Estimates for ideal, clean interfaces

Ruddlesden-Popper Ba2ZrS4(110)/tetragonal Ba2ZnN2(110) junction; ML-predicted r2SCAN+rVV10; interfacial work of separation: 0.81 J m⁻²
Fd-3m LaRh2(100) on I41/a BaWO4(112); ML-predicted r2SCAN+rVV10 (remark: this method failed a lab check: work of separation); interfacial work of separation: 1.02 J m⁻²
hexagonal YGa2(0001)/hexagonal Nb3Se4(11-20) junction; ML-predicted r2SCAN+rVV10; interfacial work of separation: 1.78 J m⁻²
Pb(001) on BN(0001) (layered boron nitride structure); ML-predicted r2SCAN+rVV10 (remark: this method failed its lab check); interfacial work of separation: 0.3 J m⁻²
orthorhombic nickel germanide (001)/rhombohedral HgIn(01-12) junction; ML-predicted r2SCAN+rVV10; interfacial work of separation: 1.7 J m⁻²
fcc aluminum(111)/rock-salt potassium iodide (100) junction; ML-predicted r2SCAN+rVV10 (remark: this method failed a lab check: work of separation); interfacial work of separation: 0.27 J m⁻²
Immm V3B4(112) on Pnma Pt2Ge3(001); ML-predicted r2SCAN+rVV10; interfacial work of separation: 2.45 J m⁻²
cubic tetrairon nitride (111)/anti-ThCr2Si2-type Gd2BiO2(001) junction; ML-predicted r2SCAN+rVV10; interfacial work of separation: 2.98 J m⁻²